Properties predicted by machine learning for materials that may not exist (not calculations).

LiI(100) [Fm-3m]/AlAs(110) [F-43m] heterointerface
functional: ML-r2SCAN+rVV10 with HSE06 band edges
valence-band edge of LiI above that of AlAs: -1.41 eV

MgB$_{9}$N(0001) [R-3m]/Mg$_{2}$SiO$_{4}$(100) [Pnma] heterointerface
functional: ML-r2SCAN+rVV10 with HSE06 band edges
valence-band edge of MgB$_{9}$N above that of Mg$_{2}$SiO$_{4}$: 3.26 eV

InNbO$_{4}$(010) [P2/c]/Si(100) [Fd-3m] heterointerface
functional: ML-r2SCAN+rVV10 with HSE06 band edges
valence-band edge of InNbO$_{4}$ above that of Si: -3.50 eV

MgCl$_{2}$(0001) [P-3m1]/CaBr$_{2}$(010) [Pnnm] heterointerface, coincidence cell 2
functional: ML-r2SCAN+rVV10 with HSE06 band edges
valence-band edge of MgCl$_{2}$ above that of CaBr$_{2}$: -1.14 eV

CaCO$_{3}$(10-11) [R-3c]/CaUO$_{4}$(11-20) [R-3m] heterointerface
functional: ML-r2SCAN+rVV10 with HSE06 band edges
valence-band edge of CaCO$_{3}$ above that of CaUO$_{4}$: 0.02 eV

BaSe(100) [Fm-3m]/SrS$_{2}$(112) [I4/mcm] heterointerface, coincidence cell 4
functional: ML-r2SCAN+rVV10 with HSE06 band edges
valence-band edge of BaSe above that of SrS$_{2}$: -0.71 eV

AgGaTe$_{2}$(110) [I-42d]/ZrO$_{2}$(111) [Fm-3m] heterointerface
functional: ML-r2SCAN+rVV10 with HSE06 band edges
valence-band edge of AgGaTe$_{2}$ above that of ZrO$_{2}$: 3.07 eV

PbS(100) [Fm-3m]/CuSbS$_{2}$(001) [Pnma] heterointerface
functional: ML-r2SCAN+rVV10 with HSE06 band edges
valence-band edge of PbS above that of CuSbS$_{2}$: 0.77 eV

PbSe(100) [Fm-3m]/AlGaAs$_{2}$(100) [P-4m2] [zincblende (110)] heterointerface
functional: ML-r2SCAN+rVV10 with HSE06 band edges
valence-band edge of PbSe above that of AlGaAs$_{2}$: 0.08 eV

RbNdSe$_{2}$(10-11) [R-3m]/BaTiO$_{3}$(11-20) [R3m] heterointerface
functional: ML-r2SCAN+rVV10 with HSE06 band edges
remark: 4f levels left out
valence-band edge of RbNdSe$_{2}$ above that of BaTiO$_{3}$: 2.03 eV

GaN(110) [F-43m]/Ba$_{2}$MgWO$_{6}$(111) [Fm-3m] heterointerface
functional: ML-r2SCAN+rVV10 with HSE06 band edges
valence-band edge of GaN above that of Ba$_{2}$MgWO$_{6}$: 1.19 eV

Si$_{3}$N$_{4}$(10-10) [P6$_{3}$/m]/ZnAs(100) [Pbca] heterointerface
functional: ML-r2SCAN+rVV10 with HSE06 band edges
valence-band edge of Si$_{3}$N$_{4}$ above that of ZnAs: -1.86 eV

F-43m TmNiSb(110) on Ia-3 In2O3(110)
functional: ML-r2SCAN+rVV10 with HSE06 band edges
remark: 4f levels left out
valence-band edge of TmNiSb above that of In$_{2}$O$_{3}$: 3.05 eV

MgI$_{2}$(0001) [P-3m1]/Na$_{2}$Se(111) [Fm-3m] heterointerface
functional: ML-r2SCAN+rVV10 with HSE06 band edges
valence-band edge of MgI$_{2}$ above that of Na$_{2}$Se: -2.24 eV

Al$_{4}$CO$_{4}$(110) [Cmc2$_{1}$]/Sr$_{2}$PdO$_{3}$(001) [Immm] heterointerface
functional: ML-r2SCAN+rVV10 with HSE06 band edges
valence-band edge of Al$_{4}$CO$_{4}$ above that of Sr$_{2}$PdO$_{3}$: -0.93 eV

Dy$_{2}$O$_{3}$(110) [Ia-3]/GaF$_{3}$(01-12) [R-3c] heterointerface, coincidence cell 2
functional: ML-r2SCAN+rVV10 with HSE06 band edges
remark: 4f levels left out
valence-band edge of Dy$_{2}$O$_{3}$ above that of GaF$_{3}$: 4.09 eV

Ba$_{3}$As$_{2}$O$_{8}$(0001) [R-3m]/MoO$_{3}$(100) [Pnma] heterointerface
functional: ML-r2SCAN+rVV10 with HSE06 band edges
valence-band edge of Ba$_{3}$As$_{2}$O$_{8}$ above that of MoO$_{3}$: 2.21 eV

Pm-3m BaZrO3(110) on F-43m CdSe(110), fit 3
functional: ML-r2SCAN+rVV10 with HSE06 band edges
valence-band edge of BaZrO$_{3}$ above that of CdSe: -1.73 eV

Ba$_{3}$TiS$_{5}$(001) [I4/mcm]/BaHfN$_{2}$(001) [P4/nmm] heterointerface
functional: ML-r2SCAN+rVV10 with HSE06 band edges
valence-band edge of Ba$_{3}$TiS$_{5}$ above that of BaHfN$_{2}$: -0.52 eV

Ge$_{2}$ON$_{2}$(110) [Cmc2$_{1}$]/Ba$_{3}$V$_{2}$O$_{8}$(0001) [R-3m] heterointerface
functional: ML-r2SCAN+rVV10 with HSE06 band edges
valence-band edge of Ge$_{2}$ON$_{2}$ above that of Ba$_{3}$V$_{2}$O$_{8}$: 0.99 eV

C2/m In2Ge2O7(110) on Amm2 BaTiO3(010), fit 3
functional: ML-r2SCAN+rVV10 with HSE06 band edges
valence-band edge of In$_{2}$Ge$_{2}$O$_{7}$ above that of BaTiO$_{3}$: -0.79 eV

F-43m CuCl(110) on P-4m2 CdZnTe2(100) [zincblende (110)]
functional: ML-r2SCAN+rVV10 with HSE06 band edges
valence-band edge of CuCl above that of CdZnTe$_{2}$: -0.26 eV

ZnSiN$_{2}$(100) [Pna2$_{1}$]/PbTi$_{3}$O$_{7}$(001) [P2$_{1}$/m] heterointerface
functional: ML-r2SCAN+rVV10 with HSE06 band edges
valence-band edge of ZnSiN$_{2}$ above that of PbTi$_{3}$O$_{7}$: 0.22 eV

P42/nmc Zn3P2(001) on P42/mnm SnO2(100)
functional: ML-r2SCAN+rVV10 with HSE06 band edges
valence-band edge of Zn$_{3}$P$_{2}$ above that of SnO$_{2}$: 3.33 eV

Pr$_{2}$O$_{2}$Se(0001) [P-3m1]/TiO$_{2}$(100) [P4$_{2}$/mnm] heterointerface
functional: ML-r2SCAN+rVV10 with HSE06 band edges
remark: 4f levels left out
valence-band edge of Pr$_{2}$O$_{2}$Se above that of TiO$_{2}$: 2.01 eV

SrMoO$_{4}$(001) [I4$_{1}$/a]/Cs$_{2}$HgO$_{2}$(001) [I4/mmm] heterointerface
functional: ML-r2SCAN+rVV10 with HSE06 band edges
valence-band edge of SrMoO$_{4}$ above that of Cs$_{2}$HgO$_{2}$: -3.07 eV

Fm-3m BaSe(100) on P-3m1 CaI2(0001)
functional: ML-r2SCAN+rVV10 with HSE06 band edges
valence-band edge of BaSe above that of CaI$_{2}$: 2.21 eV

KAlF$_{4}$(001) [P4/mbm]/InSe(0001) [P6$_{3}$/mmc] heterointerface
functional: ML-r2SCAN+rVV10 with HSE06 band edges
valence-band edge of KAlF$_{4}$ above that of InSe: -2.43 eV

P42/nmc HfO2(101) on Pnma Bi2S3(100)
functional: ML-r2SCAN+rVV10 with HSE06 band edges
valence-band edge of HfO$_{2}$ above that of Bi$_{2}$S$_{3}$: -1.84 eV

SiC(110) [F-43m]/CaZn$_{2}$P$_{2}$(0001) [P-3m1] heterointerface
functional: ML-r2SCAN+rVV10 with HSE06 band edges
valence-band edge of SiC above that of CaZn$_{2}$P$_{2}$: -0.88 eV

I-42m Cu2HgGeS4(110) on F-43m CuCl(110)
functional: ML-r2SCAN+rVV10 with HSE06 band edges
valence-band edge of Cu$_{2}$HgGeS$_{4}$ above that of CuCl: -0.08 eV

K2PtCl6(100)/monoclinic HfZrO4(001) [ferroelectric hafnia (100)] stack
functional: ML-r2SCAN+rVV10 with HSE06 band edges
valence-band edge of K$_{2}$PtCl$_{6}$ above that of HfZrO$_{4}$: 0.73 eV